Output of a DFT surrogate for possibly hypothetical materials (not first-principles results):

We ran ML-r2SCAN+rVV10 with HSE06 band edges on Rh(001) on Ta3N5(110) (pseudobrookite structure) and found that its electron barrier height is 0.76 eV.
When SnF₄(001) [I4/mmm] on top of GdTaO₄(001) [P2/c] is calculated with ML-r2SCAN+rVV10 (remark: this method failed a lab check), the interfacial work of separation is 0.84 J m-2.
We ran ML-DFT (r2SCAN) on Zn5BiS2 [I4/mmm] and found that its estimated electronic band gap is 0.00 eV.
When Na3KZnSeO6 [P-1] is calculated with ML-DFT (r2SCAN), the electron band mass is 0.50 mₑ.
When Tb3Ni2Ga9 [Immm] is calculated with ML-DFT (r2SCAN), the modulus of rigidity is 62 GPa.
We ran ML-r2SCAN+U and HSE06 on BaSnO2 [Pna21] and found that its low-frequency dielectric constant is 12.6.
When a (103)-oriented Zn₂BeWN₄ surface [I4̄, #82] is calculated with ML-DFT (r2SCAN), the valence band maximum below the vacuum level is 5.35 eV.
When Si(111) with a Mo₂B overlayer, with segregated Ga is calculated with ML-r2SCAN with HSE06 band edges (remark: this method failed a lab check), the electron barrier height is 0.56 eV.
When Nd₃AlSe₆ [Cmc2₁, #36] is calculated with ML-HSEsol, the low-frequency dielectric constant is 12.6.
We ran ML-DFT (r2SCAN) on magnesium in aluminum at 450 K and found that its segregation free energy at grain boundaries (ΔF_seg) is -0.34 eV.
We ran ML-hybrid DFT (HSE06) on Cs₃MnO₄ [I4̄2m, #121] and found that its ion-clamped dielectric constant is 2.96.
When Ba2MgBr6 [C2/m] is calculated with ML-r2SCAN+rVV10, the electron band mass is 0.58 mₑ.
When Tl₂ZrTe₃ [P2₁/m, #11] is calculated with ML-DFT (r2SCAN), the directionally averaged lattice thermal conductivity κ_l at room temperature for a monoisotopic composition (Peierls–Boltzmann equation, r2SCAN) is 0.55 W m-1 K-1.
We ran ML-r2SCAN+rVV10 on amorphous Ti₀.₅₅Al₀.₃Hf₀.₁₅O₁.₈₅ (remark: a learned potential made the glass) and found that its energy of formation from the elements is -3.35 eV per atom.
When amorphous Hf₀.₆₆Mg₀.₃₄O₁.₆₆ is calculated with ML-r2SCAN with HSE06's shift (remark: a learned potential made the glass; this method failed a lab check), the estimated Tauc gap is 5.59 eV.
When Zr3RhH [Cmcm] is calculated with ML-DFT (r2SCAN), the bulk modulus B_0 is 131 GPa.
When a neutral gallium-site vacancy (V_Ga) in Ag₃Ga₃Te₄Se₂ [C2, #5] (Ga-rich chemical potentials) is calculated with ML-r2SCAN+rVV10, the formation energy is 2.61 eV.
When a (100)-oriented MnTi₂N₄ surface [Fd3̄m, #227] is calculated with ML-DFT (r2SCAN), the E_surf is 1.30 J m-2.
We ran ML-r2SCAN+rVV10 on Ge₃SP₂ [C2/m, #12] and found that its ΔH_f is -0.12 eV per atom.
When a (103)-oriented Na₆HgSe₃ surface [I4/mmm, #139] is calculated with ML-r2SCAN+rVV10, the valence band maximum below the vacuum level is 3.54 eV.
When the Co(0001)–single-layer PtS₂ interface is calculated with ML-r2SCAN+rVV10, the W_ad (unrelaxed) is 1.61 J m-2.
We ran ML-r2SCAN+rVV10 with HSE06 band edges on a sulfur-on-gallium antisite defect (S_Ga) in Sr₄Ga₄As₂S₁₃ [Pnma, #62] (remark: further charges may be stable) and found that its (0/-) charge transition level above the VBM is 1.18 eV.
We ran ML-r2SCAN+rVV10 on the Al₃Sc(111)/rhombohedral MoB2-structured MoB₂(011̄2) interface (remark: this method failed a lab check) and found that its interfacial work of separation is 3.15 J m-2.
We ran ML-DFT (r2SCAN) on amorphous Ni₀.₇₉C₀.₁₃H₀.₀₈ (ρ = 2.211 g/cm³) (remark: a learned potential made the glass) and found that its static dielectric constant ε_0 is 15.4.
When CaLaZn(PO₄)F₄ [C2, #5] (for T = 300 K) is calculated with ML-DFT (r2SCAN), the lattice thermal conductivity κ_l in the absence of isotopic disorder is 1.32 W m-1 K-1.
We ran ML-r2SCAN+rVV10 on Mg₃(BO₃)P [P6₃/mmc, #194] and found that its modulus of rigidity is 62 GPa.
We ran ML-r2SCAN+rVV10 on amorphous B₀.₅₅Nb₀.₄₅O₁.₉₅ (remark: a learned potential made the glass) and found that its mass density (ρ) is 3.24 g/cm^3.
We ran ML-r2SCAN+U and HSE06 on CoHfNiO₄ [P4₁22, #91] and found that its low-frequency dielectric constant is 12.5.
We ran ML-r2SCAN with HSE06 band edges on a substitutional magnesium impurity at the copper site (Mg_Cu) in Cu₂HgGeS₄ [Pmn2₁, #31] (defect formation energy minimized over growth conditions) (remark: further charges may be stable) and found that its defect formation energy at mid-gap is 0.45 eV.
When CaAl2SiN4 [P21] is calculated with ML-DFT (r2SCAN), the electron band mass is 0.65 mₑ.
We ran ML-DFT (r2SCAN) on amorphous silicon zirconium boron oxynitride (Zr/(Si+Zr+B) = 0.2, B/(Si+Zr+B) = 0.19, N/(N+O) = 0.45) (remark: a learned potential made the glass) and found that its static dielectric constant ε_0 is 8.6.
We ran ML-DFT (r2SCAN) on La₃Co₇Si₂ [Cm, #8] and found that its intraband plasma frequency is 1.52 eV.